At the ML-r²SCAN level, one beryllium and one tungsten atom with their lattice sites swapped in Be<sub>6</sub>Zn<sub>3</sub>Si<sub>3</sub>Bi<sub>2</sub>W<sub>4</sub> (space group P1, #1) (charge: 0) shows an energy cost of swapping two nearby atoms of 1.30 eV.